Estimated by a model fitted to DFT

When Aea2 Si2CN4(100) on P3121 GeO2(01-11) is calculated with surrogate r2SCAN+rVV10, the work of separation is 1.78 J/m².
When HfB₂(101̄1) on top of CoPt(001) is calculated with surrogate r2SCAN+rVV10, the work of separation is 4.29 J/m².
When TaN(101̄0) [P6̄2m] on top of Ba₃As₂O₈(011̄2) is calculated with surrogate r2SCAN+rVV10 (remark: this method failed a lab check: work of separation), the work of separation is 1.29 J/m².
We ran surrogate r2SCAN+rVV10 on AgInSe₂(103) on top of LiI(110) and found that its work of separation is 0.37 J/m².
When TaO₂(100) on top of PbS(111) is calculated with surrogate r2SCAN+rVV10 (remark: this method failed a lab check: work of separation), the work of separation is 0.4 J/m².
When Ir₃Si(101) on top of InS(010) is calculated with surrogate r2SCAN+rVV10 (remark: this method failed a lab check: work of separation), the work of separation is 2.24 J/m².
When a Tl(0001)/B-type pentoxide-structured Nb₂O₅(110) stack is calculated with surrogate r2SCAN+rVV10 (remark: this method failed a lab check: a work of adhesion's change between two substrates), the work of separation is 0.63 J/m².
When a Ga(010)/orthorhombic perovskite-structured CaSnO₃(001) stack is calculated with surrogate r2SCAN+rVV10 (remark: this method failed a lab check: a work of adhesion's change between two substrates), the work of separation is 1.52 J/m².
When Zr₂InN(0001) on top of InSbS₃(001) is calculated with surrogate r2SCAN+rVV10 (remark: this method failed a lab check: work of separation), the work of separation is 3.83 J/m².
We ran surrogate r2SCAN+rVV10 on OsAs₂(010) on top of LaGaO₃(100) and found that its work of separation is 1.45 J/m².
When Cu₃TaTe₄(110) on top of LaYO₃(100) is calculated with surrogate r2SCAN+rVV10, the work of separation is 0.9 J/m².
We ran surrogate r2SCAN+rVV10 on Ni₃S₂(101̄1) on top of CsBr(110) (remark: this method failed a lab check: work of separation) and found that its work of separation is 0.36 J/m².
When P63/mmc AuSn(0001) on R-3m Sb(0001) is calculated with surrogate r2SCAN+rVV10, the work of separation is 1.2 J/m².
We ran surrogate r2SCAN+rVV10 on ZrTe₃(001) on top of AuBr(001) (remark: this method failed a lab check: work of separation) and found that its work of separation is 0.22 J/m².
When OsAs₂(101) on top of HfPdSn(100) is calculated with surrogate r2SCAN+rVV10, the work of separation is 2.88 J/m².
We ran surrogate r2SCAN+rVV10 on BaAg₂(112) on top of WSi₂(101) and found that its work of separation is 2.07 J/m².
When TiH₂(101) on top of MgPd(100) is calculated with surrogate r2SCAN+rVV10, the work of separation is 2.41 J/m².
When P4/nmm PbClF(001) on C2/c Li3TaO4(001) is calculated with surrogate r2SCAN+rVV10, the work of separation is 0.58 J/m².
We ran surrogate r2SCAN+rVV10 on Yb(100) on top of LaGaO₃(001) (remark: this method failed a lab check: work of separation) and found that its work of separation is 1.78 J/m².
When Pm-3m VIr3(110) on P63/mmc Na3Sb(0001) is calculated with surrogate r2SCAN+rVV10 (remark: this method failed a lab check: work of separation), the work of separation is 1.7 J/m².
We ran surrogate r2SCAN+rVV10 on Fm-3m VN(100) on P-43m Cu3VSe4(100) (remark: this method failed a lab check: work of separation) and found that its work of separation is 0.99 J/m².
We ran surrogate r2SCAN+rVV10 on V₃B₄(001) on top of tetragonal ZrO₂(100) (remark: this method failed a lab check: work of separation) and found that its work of separation is 2.37 J/m².
When P63/mmc PtSn(10-10) on Pm-3m CoGa(110) is calculated with surrogate r2SCAN+rVV10, the work of separation is 2.07 J/m².
We ran surrogate r2SCAN+rVV10 on a Tl(0001)/Ti-terminated orthorhombic perovskite-structured CaTiO₃(010) stack (remark: this method failed a lab check: a work of adhesion's change between two substrates) and found that its work of separation is 0.58 J/m².
When Nb₃Au(111) on top of Cu₂MgSiS₄(010) is calculated with surrogate r2SCAN+rVV10 (remark: this method failed a lab check: work of separation), the work of separation is 1.89 J/m².
When LaRh(001) on top of bcc W(110) is calculated with surrogate r2SCAN+rVV10, the work of separation is 3.22 J/m².
When TmAu(111) on top of monoclinic MoO₂(101̄) is calculated with surrogate r2SCAN+rVV10, the work of separation is 2.56 J/m².
When PdSb₂(110) on top of CaBr₂(110) is calculated with surrogate r2SCAN+rVV10 (remark: this method failed a lab check: work of separation), the work of separation is 0.48 J/m².
When Ta(110) on top of Cs₂Se₃(110) is calculated with surrogate r2SCAN+rVV10 (remark: this method failed a lab check: work of separation), the work of separation is 1.31 J/m².
When Cmcm ZrTe5(010) on C2/m Ga4GeO8(001) is calculated with surrogate r2SCAN+rVV10 (remark: this method failed a lab check: work of separation), the work of separation is 0.26 J/m².
We ran surrogate r2SCAN+rVV10 on ErMg(110) on top of Cu₂GeS₃(010) (remark: this method failed a lab check: work of separation) and found that its work of separation is 2.7 J/m².
When Na₂S(111) on top of RbSmO₂(101̄4) is calculated with surrogate r2SCAN+rVV10, the work of separation is 0.5 J/m².